Properties predicted by machine learning for materials that may not exist.

O and Se on each other's sites in La2Se2O in C2/m (charge: 0) was studied in ML-r2SCAN, where its antisite pair formation energy (nearby sites) equals 2.29 eV.
The Y–Sn antisite pair in hexagonal Y166 in P6/mmm (charge: 0) was studied in ML-r2SCAN, where its antisite pair formation energy (nearby sites) equals 1.50 eV.
Mg and Co on each other's sites in MgCoGe in P4/nmm (charge: 0) was studied in ML-r2SCAN, where its antisite pair formation energy (nearby sites) equals 2.02 eV.
The Nb–Pt antisite pair in orthorhombic NbPt16 in Cmcm (charge: 0) was studied in ML-r2SCAN, where its antisite pair formation energy (nearby sites) equals 0.92 eV.
Within ML-r2SCAN, the Bi–Ti antisite pair in tetragonal Ti3In2Bi in P4/mmm (charge: 0) is found to have an antisite pair formation energy (nearby sites) of 2.15 eV.
The Cu–Sn antisite pair in monoclinic CuAlSn2 in C2/m (charge: 0) was studied in ML-r2SCAN, where its antisite pair formation energy (nearby sites) equals 1.05 eV.
The Au–Ir antisite pair in orthorhombic Ag2AuIrS4 in Pbam (charge: 0) was studied in ML-r2SCAN, where its antisite pair formation energy (nearby sites) equals 1.86 eV.
The Nb–Te antisite pair in tetragonal Co6NbTe4 in P4/mmm (charge: 0) was studied in ML-r2SCAN, where its antisite pair formation energy (nearby sites) equals 2.79 eV.